* orthorhombic Mn₄AlB₄ (#71), neutral missing Mn atom (v_Mn), Mn-rich: ML-r²SCAN E_f 1.94 eV
* monoclinic ScNb₃O₉ (#4), neutral missing O atom (v_O), O-rich: ML-r²SCAN E_f 5.16 eV
* La2MgPd5 (I4mm), neutral La vacancy, La-rich: ML-r²SCAN E_f 3.44 eV
* V5Ge (P42/mmc), neutral Ge vacancy, Ge-rich: ML-r²SCAN E_f 3.88 eV
* Pd9In2Sn (P4/mmm), neutral Pd vacancy, Pd-rich: ML-r²SCAN E_f 0.95 eV
* triclinic Ge₃₄H₁₈O₂₀Sr₅ (#2), neutral missing H atom (v_H), H-rich: ML-r2SCAN+rVV10 E_f 0.99 eV
* CaCd2As2 (Pnma), neutral As vacancy, As-rich: ML-r²SCAN E_f 2.07 eV
* Rh2Au (P-3m1), neutral Au vacancy, Au-rich: ML-r²SCAN E_f 1.03 eV